Approximate values from a learned model.

orthorhombic perovskite NaMgF3(010) with a ferroelectric orthorhombic HfO2(210) overlayer
functional: ML-r2SCAN+rVV10 with HSE06 band edges
valence offset (film less substrate): 2.71 eV

PrPS (Pnma, orthorhombic)
functional: ML-HSE
electronic permittivity: 9.0